Y5ScAs6 [C2/m, monoclinic] / ML-r2SCAN (remark: without LO-TO splitting) / top zone-centre optical mode: 233 cm^-1